ML-r²SCAN gives the zirconium nickel indium antimonide Zr2Ni2InSb [Pm, No. 6] a hole effective mass of 0.98 m0.
ML-r²SCAN+rVV10 predicts that a-In8Si15Te11S66 (remark: a learned potential made the glass) has a density (d) of 2.90 g/cm³.
ML-HSE06 gives the MgNi(BO3)2 (110) surface [P4/n, No. 85] (from the bulk band edges) an ionization energy of 8.73 eV.
ML-r²SCAN+rVV10 gives KTi3VN6 [P-1] a shear modulus of elasticity of 51 GPa.
ML-r²SCAN+rVV10 gives the (0001) surface of CeHBr [R-3m] an E_vac − EF of 3.89 eV.
ML-r²SCAN predicts that the manganese uranium telluride MnUTe3 [Cmcm, No. 63] has an incompressibility of 52 GPa.
ML-r²SCAN predicts that amorphous SiO2/HfO2 with an oxide layer of 75% Sr and 25% Pr (remark: a learned potential made the glass; this method failed a lab check; the HfO2 is largely crystalline) has a Vth shift of -1.053 V.
ML-r²SCAN+rVV10 gives FrCuScBr6 [P1] a hole effective mass of 4.7 m0.
ML-HSE06 predicts that a Li atom occupying a Mg lattice site (LiMg) in MgSiN2 [Pna21, No. 33] (remark: further charges may be stable) has an ε(0/-) − Ev of 0.71 eV.
ML-r²SCAN gives the aluminum calcium bromide AlCaBr5 [Immm, No. 71] a hole effective mass of 2.46 m0.
ML-r²SCAN+U predicts that the cobalt protactinium uranium oxide Co2PaUO8 [I-4m2, No. 119] has a hole effective mass of 2.64 m0.
ML-r²SCAN predicts that Eu2PdGa3 [P63/mmc] has a shear modulus of elasticity of 41.0 GPa.